Estimates from a network trained on simulations for materials that may not exist

K4MgNp3O12 (Pbcm)
functional: ML-r2SCAN and HSE06
static dielectric constant: 13.3

Al5Sb4P (P21), temperature: 300
functional: ML-r2SCAN
mean lattice thermal conductivity with one isotope of each element at 300 K by the Boltzmann equation in r2SCAN: 29.1 W/(m K)

MoP on Si(111), with segregated Pd
functional: ML-r2SCAN with HSE06 band edges
remark: this method failed a lab check
electron barrier: 0.52 eV

Ba1 In1 Sn1 (P6₃/mmc), (101̄4) surface plane
functional: ML-RPBE
adsorption energy of H by RPBE: -0.10 eV

K (110)/V-terminated SrVO₃ (001) interface
functional: ML-r2SCAN+rVV10
remark: this method failed a lab check
work of separation: 1.30 J/m²

Ca1 O3 S3 Sc9 (P2₁/c)
functional: ML-r2SCAN
shear modulus: 56 GPa

Ir3 W1 (P6₃/mmc)
functional: ML-r2SCAN
remark: without LO-TO splitting
highest zone-center phonon: 200 cm⁻¹

As1 Be1 Fe1 O4 (C2/m)
functional: ML-r2SCAN+U
formation energy: -1.85 eV per atom

Cu3Mn2TaO6 (C2/m)
functional: ML-r2SCAN+U and HSE06
static dielectric constant: 13.4

LiInO2 (R-3m), Li migration by the interstitial mechanism, charge: 1, path: the easiest
functional: ML-HSE06 on a learned potential's paths
migration barrier: 0.34 eV

La1 Pa1 S4 (R3̄m)
functional: ML-r2SCANh
estimated band gap: 2.24 eV

Be2 O4 Si1 (I4̄)
functional: ML-r2SCAN, quasi-harmonic to first order
mean linear thermal expansion at 300 K by r2SCAN: 4.1 10⁻⁶/K

As1 Cd1 Sb1 (Pna2₁), (0 1 1) surface plane, from the bulk band edges
functional: ML-r2SCAN
ionization energy: 4.65 eV

Ca5 O6 Zn1 (C2)
functional: ML-r2SCAN+rVV10
bulk modulus: 125 GPa

ScHfC2 (R-3m)
functional: ML-r2SCAN
plasma frequency: 6.14 eV

Cs2 F6 Si1 (P6₃mc)
functional: ML-HSE06
estimated band gap: 9.47 eV

Ge1 Nb1 O6 Sc1 (P3̄1m), at 300 K
functional: ML-r2SCAN
isotopically pure lattice thermal conductivity: 7.6 W/(m K)

O8 Os3 Ra2 (Cm)
functional: ML-r2SCAN+U
hole mass: 3.7 m_e

Al2 Au3 Mg2 (C2/m)
functional: ML-r2SCAN
bulk modulus: 92 GPa

Au2 H4 Mg3 O8 (P3̄m1)
functional: ML-HSE06
formation energy: -1.37 eV per atom

Ag1 O3 V1 (Cm), W-on-vanadium substitution
functional: ML-r2SCAN with HSE06 band edges
remark: further charges may be stable
transition level above valence band (+1/0): 2.08 eV

MgGeO3 (Pnma), (100) surface, from the bulk band edges
functional: ML-HSE06
ionization energy: 8.82 eV

Ga2 Li1 Mg1 Y2 (P3̄m1)
functional: ML-r2SCAN
formation energy: -0.49 eV per atom

As6 Ga3 S3 Sc1 Se15 (P1̄)
functional: ML-r2SCAN+rVV10
shear modulus: 10.9 GPa